# Properties predicted by machine learning for real and hypothetical materials (not simulated directly)

When Se3SnSr (space group Pnma) is calculated with ML-r2SCAN+rVV10, the B_0 is 51.1 GPa.
When Ac2TaZnGe6Ru8 (space group P21/c) is calculated with ML-DFT-r2SCAN, the B_0 is 158 GPa.
We ran ML-r2SCAN+U on Mn3NaO6 (space group P2/c) and found that its B_0 is 85 GPa.
When AlN8Ni3Si2W2 (space group P3) is calculated with ML-DFT-r2SCAN, the B_0 is 231 GPa.
We ran ML-DFT-r2SCAN on O13PPr3Re2Sb (space group C2) and found that its B_0 is 130 GPa.
We ran ML-r2SCAN+rVV10 on AgAuH2O2 (space group P-1) and found that its B_0 is 43.9 GPa.
When Au11BaSn (space group P2_1/c) is calculated with ML-DFT-r2SCAN, the B_0 is 105 GPa.
When Cu4GaGe (space group Pm) is calculated with ML-DFT-r2SCAN, the B_0 is 131 GPa.
We ran ML-DFT-r2SCAN on Ba3Zn2Cu2P4 (space group P-3m1) and found that its B_0 is 64 GPa.
We ran ML-DFT-r2SCAN on La2O6PbZr (space group C2) and found that its B_0 is 129 GPa.
When Au2CuSc (space group P2_1/m) is calculated with ML-r2SCAN+U+rVV10, the B_0 is 135 GPa.
When Cu10Li29Na3Sc22 (space group I-43m) is calculated with ML-DFT-r2SCAN, the B_0 is 35.8 GPa.